Estimates, from a fitted model

# ML-estimated elastic stiffness constant C33 [gigapascals]; ML-estimated average atomic volume [Å³]; ML-estimated highest optical mode frequency [cm⁻¹]
CaCd(CO3)2 = 101 11.68 1400
Mn0.98B0.005Mg0.005Ca0.01CO3 (No. 167) = 130 10.35 1400
Ge0.9Si0.1C = 397 11.98 880
Mg3Pd8FeSi6 = 246 14.70 390
Sr(HO)2 = 35.5 11.96 3900
HoNi2B2O (No. 139) = 309 10.72 840
ZrSe = 214 19.92 220
GdFe2B2C = 279 11.10 960
Mg0.99Mn0.01O2H2 = 48.8 8.19 4000
SbS = 36.7 25.5 300
Al5As3P2O20 = 87 13.39 1100
Na2GaBiTe2S2 = 56 27.2 320
Mg0.0247Cd0.0043Hf0.029Al0.942N (No. 186) = 347 10.65 820
Nb2In = 245 18.90 240
F2 = 11.0 15.15 1100
GeB2W5 = 451 12.70 560
Rb3NaCr2O8 = 58 17.32 940